Learned estimates of DFT results for real and hypothetical materials (not calculations).

| Crystal | Symmetry | Method | Shear modulus [GPa] |
|---|---|---|---|
| Mg4GaNi4 intermetallic | No. 166 | ML-r²SCAN | 47 |
| rubidium sodium magnesium chloride (Rb3NaMgCl6) | No. 167 | ML-r2SCAN+rVV10 | 13 |
| BBa2BrN2 | No. 166 | ML-r²SCAN | 11 |
| Au6PbSn intermetallic | No. 25 | ML-r²SCAN | 15 |
| AuMg2O | No. 225 | ML-r²SCAN | 50 |
| yttrium indium silicide (Y2InSi3) | No. 44 | ML-r²SCAN | 33 |
| Ca2Bi2MgTi3O12 | P1 | ML-r²SCAN | 58 |
| NO3SmW | No. 2 | ML-r2SCAN+rVV10 | 59 |